Estimated by a model fitted to DFT

surrogate HSE06 predicts that interstitial C next to interstitial Cu in C (Fd-3m) has a binding energy (positive if they attract) (between neutral defects) of 3.78 eV.